| crystal | theory | remark | electron barrier [eV] |
|---|---|---|---|
| monolayer h-BN on NbSe2 | ML-r²SCAN+rVV10 with HSE06 band edges | this method failed a lab check | 3.99 |